Properties predicted by machine learning for possibly hypothetical materials (not first-principles results):

ML-r2SCAN with HSE06 band edges run on TlAlGeSe3 in P2_1/m, monoclinic, point defect Se_Al, under the most favorable growth conditions for the defect (remark: further charges may be stable) finished: defect formation energy E^f for a mid-gap Fermi level = 1.77 eV
ML-r2SCAN+rVV10 run on NbO (100) (Pm-3m) with a La2O2Te (101) (I4/mmm) overlayer (remark: this method failed a lab check) finished: work of separation per unit area = 1.71 J/m²